ML estimates for materials that may not exist (not calculations).

Calculations on orthorhombic Ce1 Nd2 O5 in Pnma with ML-HSE (remark: 4f levels left out) yield an estimated lowest direct energy gap with spin–orbit effects of 3.90 eV.

Calculations on rhombohedral Bi3 In1 O6 in R$\bar{3}$ with ML-HSE yield an estimated lowest direct energy gap with spin–orbit effects of 3.21 eV.

Calculations on orthorhombic Br4 Cl1 K5 in Immm with ML-HSE yield an estimated lowest direct energy gap with spin–orbit effects of 5.58 eV.

Calculations on triclinic K2 Mg1 Mo6 O24 Th2 in P$\bar{1}$ with ML-HSE yield an estimated lowest direct energy gap with spin–orbit effects of 4.83 eV.

Calculations on K2Mo2O7 in P21/c with ML-HSE yield an estimated lowest direct energy gap with spin–orbit effects of 4.59 eV.

Calculations on monoclinic Ac2 Ge1 Mg1 S6 in C2/m with ML-r²SCAN yield an estimated lowest direct energy gap with spin–orbit effects of 1.49 eV.

With ML-HSE, we obtain for orthorhombic Ba4 Co3 O10 in Cmce an estimated lowest direct energy gap with spin–orbit effects of 2.13 eV.

With ML-GW (G0W0@r2SCAN), we obtain for trigonal Ca1 F48 P8 Zn3 in P3m1 an estimated lowest direct energy gap with spin–orbit effects of 9.07 eV.

With ML-HSE, we obtain for tetragonal Ag1 Cs2 I7 in I4/mmm an estimated lowest direct energy gap with spin–orbit effects of 1.07 eV.

Calculations on orthorhombic Na1 O2 Sb1 in Cmcm with ML-r²SCAN yield an estimated lowest direct energy gap with spin–orbit effects of 2.57 eV.

Calculations on orthorhombic F5 Sb1 Sr1 in Pbcm with ML-HSE yield an estimated lowest direct energy gap with spin–orbit effects of 6.29 eV.

With ML-r2SCAN+rVV10, we obtain for rhombohedral Bi2 Sn3 Te6 in R$\bar{3}$m an estimated lowest direct energy gap with spin–orbit effects of 0.07 eV.